- β-AlIn0.5Ga0.5O3/β-AlGaO3 on β-Ga2O3(001): an ML model of a dielectric-dependent hybrid with spin–orbit coupling (remark: this method failed a lab check) VBM of the first layer relative to the second layer 0.17 eV